Machine-learning estimates, not calculations

1. wurtzite AlN, C substituting for Al next to substitutional Lu on the Al sublattice: surrogate HSE06 energy gain upon C_Al(-2) + Lu_Al(0) → C_Al–Lu_Al(-2) 1.03 eV
2. HfZrO4 in Pc, Ga occupying one Zr site immediately neighbouring one Zn atom in place of a host Hf atom, an ordered alloy: ML-HSE06 binding energy evaluated at the conduction band's bottom -0.61 eV
3. bixbyite In2O3 in Ia-3, vacant O site beside Mo in place of one In atom: surrogate HSE06 energy gain upon Mo_In(+3) + v_O(+2) → Mo_In–v_O(+5) -1.91 eV
4. alpha-quartz SiO2 in P3221, Li_i defect directly beside a single Nb atom replacing Si: ML-predicted HSE06 pair binding energy at total charge -2 0.49 eV
5. monoclinic Ga2O3, Nb on Ga's site next to Ta on Ga's site: ML-predicted HSE06 energy gain upon Nb_Ga(0) + Ta_Ga(+1) → Nb_Ga–Ta_Ga(+1) 0.28 eV
6. crystalline InGaZnO4, with Ga and Zn ordered in rows, complex of La at a site normally held by Zn and the Ta-on-Zn substitution at nearest-neighbour separation: ML-predicted HSE06 neutral binding energy -0.12 eV
7. orthorhombic Si2N2O, carbon on the nitrogen site paired with sulfur on the oxygen site: ML-predicted HSE06 pair binding energy at total charge +2 0.96 eV
8. rutile SnO2 in P42/mnm, one Fe atom in place of a host Sn atom directly beside the Ga-on-Sn substitution: ML-estimated HSE06 binding energy (positive if they attract) (Fe_Sn(+1) + Ga_Sn(-1) → Fe_Sn–Ga_Sn(0)) 0.59 eV
9. monoclinic HfO2 in P21/c, Fe on Hf's site next to interstitial H: ML-HSE06 binding energy (positive if they attract) (Fermi level at the conduction band's bottom) -0.29 eV
10. diamond-cubic Ge, S replacing a Ge atom paired with a Cu_i interstitial: ML-estimated HSE06 binding energy (positive if they attract) (S_Ge(0) + Cu_i(+1) → S_Ge–Cu_i(+1)) 0.79 eV
11. In0.5Ga0.5As, with In and Ga in alternate (001) planes (the real alloy is mostly random), Cu_Ga-Ti_Ga pair: ML-HSE06 pair binding energy for a Fermi level at the conduction band's bottom 0.57 eV
12. cubic BAs in F-43m, Ge_B-Co_i pair: estimated HSE06 binding energy evaluated at mid-gap -0.57 eV
13. zinc-blende GaP, substitutional Cl on the P site and Ag occupying one Ga site on neighbouring sites: ML-estimated HSE06 binding energy (attraction positive) for Ag_Ga(-1) + Cl_P(+2) → Ag_Ga–Cl_P(+1) 1.46 eV
14. wurtzite ZnO, Sn at a site normally held by Zn paired with a single Sr atom replacing Zn at nearest-neighbour distance: ML-predicted HSE06 binding energy of the +1 complex -0.03 eV
15. cubic BN, one La atom in place of a host B atom directly beside interstitial Ni: surrogate HSE06 Fermi-level-dependent binding energy at the valence band's top 0.04 eV
16. 4H-SiC, O in place of one C atom paired with a Sc_Si substitution: ML-HSE06 pair binding energy (O_C(+1) + Sc_Si(-1) → O_C–Sc_Si(0)) 2 eV
17. zinc-blende GaAs, nearest-neighbor pair of an extra, interstitial Mn atom and Ti at a Ga site: estimated HSE06 complex binding energy, Ti_Ga(+1) + Mn_i(+1) → Ti_Ga–Mn_i(+2) 0.09 eV
18. β-Si3N4 in P63/m, carbon at a nitrogen site beside barium replacing a silicon atom: estimated HSE06 binding energy of the complex formed via Ba_Si(-1) + C_N(0) → Ba_Si–C_N(-1) 1.6 eV
19. c-silicon, pair made of substitutional chlorine and an interstitial vanadium atom: ML-predicted HSE06 pairing energy (> 0 is attractive) for Cl_Si^0 + vanadium_i^0 → (Cl_Si–vanadium_i)^0 2.01 eV
20. SiGe, ordered as zinc blende (the real alloy is random), K substituting for Ge next to the Se_Si substitutional defect: surrogate HSE06 binding energy, neutral complex from neutral partners 2.32 eV
21. C in Fd-3m, Se atom occupying a C site paired with a N interstitial: ML-predicted HSE06 defect-pair binding energy for Se_C(+1) + N_i(0) → Se_C–N_i(+1) 3.04 eV
22. alpha-SnO in P4/nmm, B_Sn-Cl_i pair: estimated HSE06 binding energy (positive if they attract) (B_Sn(-1) + Cl_i(+1) → B_Sn–Cl_i(0)) 1.26 eV
23. wurtzite BeO in P63mc, Fe interstitial paired with interstitial N at nearest-neighbour distance: ML-predicted HSE06 reaction energy gain for Fe_i(+2) + N_i(+1) → Fe_i–N_i(+3) -0.32 eV
24. zinc-blende InP in F-43m, H interstitial next to substitutional Ga on the P site: ML-HSE06 binding energy with the Fermi level at mid-gap 0.96 eV